Output of a DFT surrogate for known or invented materials:

ScVRh6 in P4/mmm by ML-PBEsol => energy of formation -0.51 eV per atom
Ba2Zn2Sb2O in P63/mmc by ML-r²SCAN+rVV10 => mean electron mass 0.258 electron masses
cubic AlSb(110)/cubic HfPdSn(110) interface by ML-r²SCAN+rVV10 with HSE06 band edges => valence offset (film less substrate) -0.65 eV
Ba5La10Fe2Sn5Bi3 in C2/m, no. 12 by ML-HSE06 => predicted band gap 0.00 eV